Estimated by a model fitted to DFT

argutite (GeO2), Lu at a site normally held by Ge immediately neighbouring a single P atom replacing O by ML-predicted HSE06 => binding energy with pair and constituents neutral 1.42 eV
wurtzite AlN, Zn substituting for Al adjacent to Cl at a site normally held by N by estimated HSE06 => binding energy (positive if they attract) (Cl_N(0) + Zn_Al(-1) → Cl_N–Zn_Al(-1)) 0.82 eV